Approximate values from a learned model for real and hypothetical materials (not simulated directly):

crystal & space group & system & theory & remark & charge-state transition level (+1/0) referenced to the VBM [eV] \\
\hline
GdP$_2$RbS$_6$ & P$\bar{1}$, triclinic & vacant S site (Va$_{\mathrm{S}}$) & ML-HSE06 & further charges may be stable & 0.74 \\